Calculated results with some random noise added

[approximate HSE06] monoclinic HfO2, aluminum in place of one hafnium atom paired with fluorine substituting for oxygen: energy gain upon Al_Hf(0) + F_O(+1) → Al_Hf–F_O(+1) = 0.14 eV